Estimates for ideal, clean interfaces

| formula | method | remark | work of separation [J/m²] |
|---|---|---|---|
| MgTiO$_3$(10−14)/K(110) interface | ML-r²SCAN+rVV10 | this method failed a lab check: a work of adhesion's change between two substrates | 0.67 |
| tetragonal Nb$_4$O$_5$(100) grown on tetragonal NiF$_2$(110) | ML-r²SCAN+rVV10 | this method failed a lab check: work of separation | 1.46 |
| hexagonal Ta$_3$AlC$_2$(0001) grown on α-Tl(0001) | ML-r²SCAN+rVV10 | - | 2.39 |
| P63/mmc Dy(10-11) on P63/mmc Ti3SiC2(0001) | ML-r²SCAN+rVV10 | - | 3.66 |
| orthorhombic RuP$_2$(001) grown on 6H SiC(0001)B | ML-r²SCAN+rVV10 | - | 3.58 |
| CoSi$_2$(110)/Ir(001) interface | ML-r²SCAN+rVV10 | this method has passed no lab check, and failed one on pairs that react | 5.15 |
| face-centered cubic Al(111) grown on columbite-type MgNb$_2$O$_6$(010) | ML-r²SCAN+rVV10 | this method failed a lab check: work of separation | 1.14 |
| triclinic HfZrO$_4$(001) [baddeleyite (001)] grown on orthorhombic Rb$_2$S$_3$(010) | ML-r²SCAN+rVV10 | - | 1.02 |
| tetragonal NbAs(001) grown on L12 PaIr$_3$(100) | ML-r²SCAN+rVV10 | - | 4.46 |
| Ta-terminated TaB$_2$(0001)/CuAu(101) interface | ML-r²SCAN+rVV10 | this method has passed no lab check, and failed one on pairs that react | 3.99 |
| TaN(11-20) (P-6m2) grown on tetragonal PtS(110) | ML-r²SCAN+rVV10 | this method failed a lab check: work of separation | 2.73 |
| α-Co$_2$Si(001) grown on cubic Ag$_2$O(100) | ML-r²SCAN+rVV10 | this method failed a lab check: work of separation | 3.2 |
| D019 Ti$_3$Al(10-10) grown on cubic LaPt$_2$(111) | ML-r²SCAN+rVV10 | - | 3.44 |
| tetragonal InGaAs$_2$(100) [zincblende (110)] grown on orthorhombic BaZnF$_4$(010) | ML-r²SCAN+rVV10 | - | 0.63 |
| film of RuAl (111) (Pm-3m) on Ag₂BaSnSe₄ (010) (I222) | ML-r²SCAN+rVV10 | this method failed a lab check: work of separation | 2.56 |
| hexagonal WC(11-20) grown on trigonal SiTe$_2$(0001) | ML-r²SCAN+rVV10 | - | 1.83 |
| P42/mnm ZnSb2O6(100) on Pn-3m SiC2N4(100) | ML-r²SCAN+rVV10 | - | 1.25 |
| R-3 BiI3(0001) on F-43m GaP(111)A | ML-r²SCAN+rVV10 | - | 0.62 |
| Pnma Cr3C2(001) on Fd-3m MgRh2O4(100) | ML-r²SCAN+rVV10 | this method failed a lab check: work of separation | 4.05 |
| cubic CdTe(110) grown on hexagonal CdS(11-20) | ML-r²SCAN+rVV10 | - | 0.24 |
| P42/mnm TaO2(110) on Fm-3m SrO(100) | ML-r²SCAN+rVV10 | this method failed a lab check: work of separation | 1.49 |
| CaWO$_4$(112)/Be(0001) interface | ML-r²SCAN+rVV10 | this method failed a lab check: a work of adhesion's change between two substrates | 0.7 |
| R-3m MgB9N(0001) on C2/c Ta2O5(100) | ML-r²SCAN+rVV10 | - | 1.68 |
| tetragonal Ni$_2$B(110) grown on orthorhombic TiSi(001) | ML-r²SCAN+rVV10 | - | 3.76 |